Task: estimate the ML-DFT-HSE06 result for Hf<sub>6</sub>ZrSnO<sub>16</sub> (P-42m, tetragonal).
Answer: predicted band gap 5.96 eV

Q: What does ML-r2SCAN+rVV10 give for Ta<sub>25.1</sub>Nb<sub>3.4</sub>O<sub>71.4</sub> glass (remark: a learned potential made the glass)?
A: The Young's modulus is 89 GPa.

Task: estimate the ML-r2SCAN+rVV10 result for the HfTe<sub>2</sub>(0001)/SrMg<sub>2</sub>N<sub>2</sub>(0001) interface (remark: this method failed a lab check).
Answer: work of separation 0.57 J/m²

Task: estimate the ML-PBE0 result for substitutional N on the O site (N<sub>O</sub>) in La<sub>2</sub>O<sub>3</sub> (P-3m1, trigonal) (remark: further charges may be stable).
Answer: transition level above valence band (0/-1) 2.50 eV

Q: What does ML-DFT-r2SCAN give for Pd<sub>2</sub>Ag<sub>8</sub>Zn (C2/m, monoclinic)?
A: The plasma frequency is 7.00 eV.

Task: estimate the ML-DFT-HSE06 result for PrDyMnO<sub>4</sub> (P-1, triclinic) (remark: 4f levels left out).
Answer: predicted band gap 3.26 eV

Task: estimate the ML-DFT-r2SCAN result for K<sub>2</sub>PbAs<sub>4</sub>O<sub>12</sub> (I-4, tetragonal).
Answer: static dielectric constant 12.3

Task: estimate the ML-DFT-HSE06 result for CsUAs<sub>3</sub>O<sub>11</sub> (P2<sub>1</sub>/c, monoclinic).
Answer: predicted band gap 4.49 eV

Q: What does ML-r2SCAN with HSE06's shift give for Ta<sub>17.8</sub>Al<sub>10.7</sub>Ba<sub>3.4</sub>Y<sub>1.7</sub>O<sub>66.4</sub> glass (remark: a learned potential made the glass; this method failed a lab check)?
A: The predicted Tauc gap is 4.93 eV.

Q: What does ML-r2SCAN+rVV10 give for the MoC(10-10)/Co<sub>2</sub>Si(101) interface (remark: this method failed a lab check)?
A: The work of separation is 5.05 J/m².

Task: estimate the ML-DFT-HSE06 result for amorphous Si60Y29Al11 oxynitride with 37% N (remark: a learned potential made the glass).
Answer: predicted gap with tail states 4.46 eV

Task: estimate the ML-DFT-r2SCAN result for Mg<sub>4</sub>Ag<sub>3</sub>Nb (R-3m, rhombohedral).
Answer: plasma frequency 4.34 eV

Task: estimate the ML-DFT-HSE06 result for the Ca<sub>4</sub>HfAs<sub>4</sub>(100) surface (P4<sub>2</sub>/nmc, tetragonal) (from the bulk band edges).
Answer: ionization energy 4.15 eV

Task: estimate the ML-r2SCAN with HSE06 band edges result for Sc<sub>5</sub>Sn<sub>3</sub> on c-BN(001) (remark: this method failed a lab check).
Answer: electron barrier 3.10 eV

Q: What does ML-DFT-r2SCAN give for Ru2Si on Cd2SeTe(110)?
A: The interface energy is 1.30 J/m².

Q: What does ML-DFT-r2SCAN give for Re<sub>2</sub>Tc<sub>8</sub>Mn<sub>6</sub>Ru<sub>8</sub>AlSi<sub>7</sub> (Fm-3m, cubic)?
A: The shear modulus is 130 GPa.

Q: What does ML-r2SCAN+rVV10 give for the Au(111)/ScAlN<sub>2</sub>(110) [wurtzite (10-10)] interface, fit 4 (remark: this method failed a lab check)?
A: The work of separation is 1.55 J/m².

Q: What does ML-DFT-r2SCAN give for the Mg<sub>2</sub>BeN<sub>2</sub>(10-11) surface (R-3m, rhombohedral)?
A: The ionization energy is 4.00 eV.

Task: estimate the ML model of the study of adsorption in HSE06 (starting from r2SCAN+rVV10's structures) result for the (20-1) surface of NaAgNi2V2O8 (P21/m).
Answer: adsorption energy of CO by HSE06 -0.54 eV

Q: What does ML-DFT-HSE06 give for La<sub>4</sub>CSe<sub>2</sub>S (P2/m, monoclinic)?
A: The predicted band gap is 0.00 eV.

Task: estimate the ML-r2SCAN+rVV10 with HSE06 band edges result for the YF<sub>3</sub>(010) (β-YF3 structure)/Al<sub>3</sub>Sc(111) interface.
Answer: electron barrier 3.18 eV

Task: estimate the ML-DFT-r2SCAN result for Mg<sub>3</sub>Ag<sub>2</sub>Pd<sub>3</sub>Rh (Cm, monoclinic) (remark: without LO-TO splitting).
Answer: highest zone-center phonon 271 cm⁻¹

Task: estimate the ML-r2SCAN+rVV10 result for the ThRh<sub>3</sub>(100)/CuAu(110) interface, fit 4 (remark: this method failed a lab check).
Answer: work of separation 3.70 J/m²

Q: What does ML-r2SCAN+rVV10 with HSE06 band edges give for monolayer Bi2Te3 on Bi(01-12) (remark: this method failed a lab check)?
A: The electron barrier is -0.65 eV.